At the ML-r2SCAN level, the a-SiO<sub>2</sub>/a-HfO<sub>2</sub> heterostructure with a ternary oxide interlayer of 75 cation% Tc and 25 cation% Zr (remark: a learned potential made the glass; this method failed a lab check; the HfO2 is largely crystalline) shows a threshold shift of -0.179 V.

At the ML-r2SCAN level, amorphous SiO2/HfO2 with an oxide layer of 75% Pr and 25% Sc (remark: a learned potential made the glass; this method failed a lab check; the HfO2 is largely crystalline) shows a threshold shift of -0.518 V.

At the ML-r2SCAN level, the a-SiO<sub>2</sub>/a-HfO<sub>2</sub> heterostructure with a ternary oxide interlayer of 75 cation% Be and 25 cation% Nb (remark: a learned potential made the glass; this method failed a lab check; the HfO2 is largely crystalline) shows a threshold shift of 0.086 V.

At the ML-r2SCAN level, a stack with Sm oxide between amorphous SiO<sub>2</sub> and amorphous HfO<sub>2</sub> at a coverage of 3.6×10¹⁴ cations/cm² (remark: a learned potential made the glass; this method failed a lab check; the HfO2 is largely crystalline) shows a threshold shift of -0.492 V.

According to ML-r2SCAN, the a-SiO<sub>2</sub>/a-HfO<sub>2</sub> heterostructure with a ternary oxide interlayer of 75 cation% B and 25 cation% Dy (remark: a learned potential made the glass; this method failed a lab check; the HfO2 is largely crystalline) has a threshold shift of -0.230 V.

According to ML-r2SCAN, amorphous SiO2/HfO2 with an oxide layer of 50% Gd and 50% Nb (remark: a learned potential made the glass; this method failed a lab check; the HfO2 is largely crystalline) has a threshold shift of -0.208 V.

According to ML-r2SCAN, the a-SiO<sub>2</sub>/a-HfO<sub>2</sub> heterostructure with a ternary oxide interlayer of 50 cation% Sr and 50 cation% Zr at a cation sheet density of 3.6×10¹⁴ cm⁻² (remark: a learned potential made the glass; this method failed a lab check; the HfO2 is largely crystalline) has a threshold shift of -0.695 V.

According to ML-r2SCAN, the a-SiO<sub>2</sub>/a-HfO<sub>2</sub> heterostructure with a ternary oxide interlayer of 50 cation% Mo and 50 cation% Pr (remark: a learned potential made the glass; this method failed a lab check; the HfO2 is largely crystalline) has a threshold shift of -0.401 V.